Estimates for ideal, clean interfaces

Compound; Theory; Remark; Result
ScAlO₃(001) on top of Cs₂PbCl₆(110); ML-r²SCAN+rVV10; -; work of separation (WoS) 0.6 J/m²
R-3m Bi3Se4(0001) on Pm-3m Ba3SnO(100); ML-r²SCAN+rVV10; -; work of separation (WoS) 1.9 J/m²
Bi₄O₇(100) on top of CdCl₂(0001); ML-r²SCAN+rVV10; -; work of separation (WoS) 0.2 J/m²
NiO(100) on top of MgGeP₂(001); ML-r²SCAN+rVV10; -; work of separation (WoS) 0.7 J/m²
TbZn(100) on top of HfMo₂(100); ML-r²SCAN+rVV10; -; work of separation (WoS) 3.7 J/m²
AuZn(100) on top of HfGe₂(021); ML-r²SCAN+rVV10; -; work of separation (WoS) 2 J/m²
Ni(111) on a ZrO2-terminated BaZrO₃(001) substrate; ML-r²SCAN+rVV10; this method failed a lab check: a work of adhesion's change between two substrates; interfacial cleavage energy 1.5 J/m²
Na(110) on top of V₃Ge(110); ML-r²SCAN+rVV10; -; work of separation (WoS) 1.4 J/m²
TaS₂(0001) on top of Sb(0001); ML-r²SCAN+rVV10; -; work of separation (WoS) 0.4 J/m²
Ir(001) on a LaGaO₃(100) substrate; ML-r²SCAN+rVV10; this method failed a lab check: a work of adhesion's change between two substrates; interfacial cleavage energy 2 J/m²
PdCoO₂(0001) on top of Ba₂PbO₄(110); ML-r²SCAN+rVV10; this method failed a lab check: work of separation; work of separation (WoS) 2.4 J/m²
Rb₂CaH₄(001) on top of GeSb₂Te₄(0001); ML-r²SCAN+rVV10; -; work of separation (WoS) 0.2 J/m²
R-3m RbSmSe2(10-11) on R-3m RbLuSe2(10-11); ML-r²SCAN+rVV10; -; work of separation (WoS) 0.6 J/m²
tetragonal HfO₂(100) on top of GdTaO₄(001); ML-r²SCAN+rVV10; -; work of separation (WoS) 1.9 J/m²
P42/nmc ZrO2(100) on P-3m1 Ge2As2Te5(0001); ML-r²SCAN+rVV10; -; work of separation (WoS) 0.5 J/m²
TaIrTe₄(001) on top of ScPt₃(110); ML-r²SCAN+rVV10; -; work of separation (WoS) 1.8 J/m²
ThNi₂(10-10) on top of CuAl(10-1); ML-r²SCAN+rVV10; -; work of separation (WoS) 4.2 J/m²
CuPd(110) on C(001) (diamond structure); ML-r²SCAN+rVV10; this method failed its lab check; interfacial cleavage energy 3.3 J/m²
Ag(001) on C(110) (diamond structure); ML-r²SCAN+rVV10; this method failed its lab check; interfacial cleavage energy 2 J/m²
Fm-3m GeTe(111) on I41/amd GdVO4(100); ML-r²SCAN+rVV10; -; work of separation (WoS) 0.4 J/m²
R-3m Bi(0001) on Pm-3m HfIr3(100); ML-r²SCAN+rVV10; -; work of separation (WoS) 2.8 J/m²
Pd₄S(100) on top of TiSb₂(101); ML-r²SCAN+rVV10; -; work of separation (WoS) 3.1 J/m²
Rh(100) on top of Ta₂C(0001); ML-r²SCAN+rVV10; -; work of separation (WoS) 6.8 J/m²
AuZn(111) on top of CoPt(001); ML-r²SCAN+rVV10; -; work of separation (WoS) 3.6 J/m²
Cs₂GeF₆(110) on top of cubic GeTe(110); ML-r²SCAN+rVV10; -; work of separation (WoS) 0.3 J/m²
FeCo(110) on top of Pt(111); ML-r²SCAN+rVV10; -; work of separation (WoS) 4.7 J/m²
F-43m AlP(110) on C2/m ZnV2O6(001); ML-r²SCAN+rVV10; -; work of separation (WoS) 1 J/m²
Pm-3m MgPd(111) on Pm-3m AuZn(111); ML-r²SCAN+rVV10; -; work of separation (WoS) 3.3 J/m²
TiC(100) on top of ZnSe₂(100); ML-r²SCAN+rVV10; this method failed a lab check: work of separation; work of separation (WoS) 1.2 J/m²
Im-3m V(110) on P63/mmc NiSb(10-11); ML-r²SCAN+rVV10; -; work of separation (WoS) 3.7 J/m²
Fm-3m ScB12(111) on Fm-3m NaI(110); ML-r²SCAN+rVV10; this method failed a lab check: work of separation; work of separation (WoS) 0.4 J/m²
PdCu₃(110) on top of InF₃(0001); ML-r²SCAN+rVV10; this method failed a lab check: work of separation; work of separation (WoS) 0.9 J/m²